None of the values below was calculated or measured; each is a machine-learned estimate of what the named method would yield. Some random noise has been added.

The value we adopt for the ML-HSE06 defect binding energy (pair and separate parts all uncharged, positive means bound) of the O interstitial and Bi at a site normally held by In in adjacent positions in the InGaZnO4 lattice is about 1.06 eV.
In the case of the Ru interstitial in the first coordination shell of Na at an interstitial site in θ-Al2O3, the association energy (energy released on pairing, with all species neutral) from ML-HSE06 is 0.54 eV.
For the defect-pair binding energy of As substituting for O next to Zn at an interstitial site in θ-Al2O3 (remark: all defects neutral), ML-HSE06 yields about 3.34 eV.
In the ML-HSE06 description of ZnO (P63mc) with the H_O substitutional defect sitting right next to substitutional Si on the O site, the binding energy (neutral pair relative to its separate neutral parts, positive if bound) is 0.2 eV.
At the ML-HSE06 level, the pair binding energy (neutral charge states, negative if unbound) for an interstitial Au atom adjacent to interstitial Mn in Si2N2O is about 3.0 eV.
With the ML-HSE06 functional, the neutral-state binding energy for an extra Hf atom between lattice sites with Ag substituting for La as its nearest neighbour in La2O3 works out to about 6.7 eV.
We report the ML-HSE06 pair stabilization energy (energy saved by combining two neutral defects into a neutral complex) for the nearest-neighbour pair of one Al atom in place of a host Si atom and the Si vacancy in zircon, ZrSiO4 as 0.09 eV.
The binding energy (cost of moving the two defects far apart, all species neutral) that ML-HSE06 assigns to an adsorbed Ru atom paired with an extra Cl atom on the monolayer at nearest-neighbour distance in monolayer WS2 is 3.6 eV.
Going by ML-HSE06, the defect-pair binding energy (all species neutral, positive for attraction) for an interstitial Li atom next to the Se_As substitutional defect in GaAs (F-43m) should be -0.2 eV.
In the ML-HSE06 description of the Sc_W substitutional defect immediately neighbouring the Bi-on-Se substitution in monolayer WSe2, the binding energy (energy released when two neutral defects form a neutral pair) is about 1.1 eV.
We consider monolayer WSe2 containing a vacancy left by a missing W atom and Pd at a site normally held by W as nearest neighbours (remark: all defects neutral), for which the ML-HSE06 defect-pair binding energy is 0.78 eV.
The short answer is that the ML-HSE06 neutral complex binding energy for C at a site normally held by Be as a nearest neighbour of one Si atom in place of a host Be atom in wurtzite BeO is about 0.4 eV.
Entry for a single Zr vacancy next to one Ge atom in place of a host Zr atom in HfZrO4 (remark: all defects neutral): ML-HSE06 defect-pair binding energy = 0.0 eV.
